# Estimates from a network trained on simulations for possibly hypothetical materials (not calculations)

Calculations on MgPd6As4 (magnesium palladium arsenide) in P-6m2, hexagonal with ML-r2SCAN yield a ħω_p of 3.58 eV.